Estimates from a network trained on simulations for known or invented materials.

Q: What does ML-r2SCANh give for La(SiN2)Cl (P2_1/m)?
A: The optical dielectric constant is 4.49.

Q: What does ML-r2SCAN meta-GGA give for RaSr2HgO4 (P21/m)?
A: The optical dielectric constant is 3.81.

Q: What does ML-HSE06, on the structure from r2SCANh give for CaHgO2 (R-3m)?
A: The high-frequency dielectric constant (HSE06) is 3.63.

Task: estimate the ML-r2SCAN+U result for Ta2Mo2O11 (C2/m).
Answer: optical dielectric constant 4.58

Task: estimate the ML-HSE06 hybrid DFT result for LaCuSnSe2S (Cmcm).
Answer: optical dielectric constant 9.6

Q: What does ML-r2SCAN meta-GGA give for Tl2VO4 (P1)?
A: The optical dielectric constant is 4.88.

Task: estimate the ML-r2SCAN and r2SCAN+rVV10 result for Be2Hg2GeSe4S2 (Cmmm).
Answer: optical dielectric constant 7.23

Q: What does ML-HSE06 hybrid DFT give for UB4O8 (C2/c)?
A: The optical dielectric constant is 3.63.

Q: What does ML-PBEsol+U give for Ca2FeGaO5 (Ima2)?
A: The optical dielectric constant is 4.79.

Q: What does ML-r2SCAN and r2SCAN+rVV10 give for TeHfS6 (Pm)?
A: The optical dielectric constant is 8.6.

Task: estimate the ML-r2SCANh result for ordered Sn0.75Ge0.25S (R3).
Answer: optical dielectric constant 9.3

Task: estimate the ML-r2SCAN meta-GGA result for Y2Pt2O7 (Fd-3m).
Answer: high-frequency dielectric constant ε∞ (r2SCAN) 6.43